AlAgS$_{2}$ (I$\bar{4}$2d, No. 122)
functional: ML-DFT (r2SCAN)
direction-averaged coefficient of linear thermal expansion (CLTE) at 300 K: 6.3 ppm/K

CoZrGe (R$\bar{3}$c, No. 167)
functional: ML-DFT (r2SCAN)
direction-averaged coefficient of linear thermal expansion (CLTE) at 300 K: 9.5 ppm/K

CdPbTeO$_{6}$ (P312, No. 149)
functional: ML-DFT (r2SCAN)
direction-averaged coefficient of linear thermal expansion (CLTE) at 300 K: 7.0 ppm/K

Nb$_{2}$Ta$_{2}$AsC$_{2}$S (P$\bar{6}$m2, No. 187)
functional: ML-r²SCAN, quasi-harmonic to first order
average linear CTE at 300 K (r2SCAN): 6.5 ppm/K

Mn$_{2}$Sc$_{5}$Y$_{2}$Si$_{4}$C$_{4}$ (P$\bar{6}$m2, No. 187)
functional: ML-DFT (r2SCAN)
direction-averaged coefficient of linear thermal expansion (CLTE) at 300 K: 8.8 ppm/K

Ti$_{4}$Sr$_{2}$Se$_{3}$S$_{5}$ (P$\bar{1}$, No. 2)
functional: ML-r²SCAN+rVV10, quasi-harmonic to first order
average linear CTE at 300 K (r2SCAN): 12.4 ppm/K

IrBeNi (Aea2, No. 41)
functional: ML-r²SCAN, quasi-harmonic to first order
average linear CTE at 300 K (r2SCAN): 8.1 ppm/K

Ir$_{5}$Pt$_{4}$ (I4/mmm, No. 139)
functional: ML-r²SCAN, quasi-harmonic to first order
average linear CTE at 300 K (r2SCAN): 7.7 ppm/K

NiCa$_{7}$Na$_{16}$O$_{32}$ (Immm, No. 71)
functional: ML-DFT (r2SCAN)
direction-averaged coefficient of linear thermal expansion (CLTE) at 300 K: 21.2 ppm/K

Bi2OSe2 (P4/nmm)
functional: ML-r²SCAN+rVV10
direction-averaged coefficient of linear thermal expansion (CLTE) at 300 K: 15.3 ppm/K

Ni$_{6}$Cu$_{9}$Ge$_{4}$ (R3m, No. 160)
functional: ML-DFT (r2SCAN)
direction-averaged coefficient of linear thermal expansion (CLTE) at 300 K: 15.9 ppm/K

K2LiTlAs2 (Ibam)
functional: ML-r²SCAN+rVV10, quasi-harmonic to first order
average linear CTE at 300 K (r2SCAN): 24.6 ppm/K

S$_{5}$Bi$_{3}$ (Pnma, No. 62)
functional: ML-r²SCAN, quasi-harmonic to first order
average linear CTE at 300 K (r2SCAN): 18.7 ppm/K

Al$_{4}$Co (Cmmm, No. 65)
functional: ML-r²SCAN, quasi-harmonic to first order
average linear CTE at 300 K (r2SCAN): 11.1 ppm/K

Ac3Y9ZrO20 (Ia-3)
functional: ML-DFT (r2SCAN)
direction-averaged coefficient of linear thermal expansion (CLTE) at 300 K: 7.0 ppm/K

Ga$_{3}$RhLi (Cmcm, No. 63)
functional: ML-r²SCAN+rVV10, quasi-harmonic to first order
average linear CTE at 300 K (r2SCAN): 15.7 ppm/K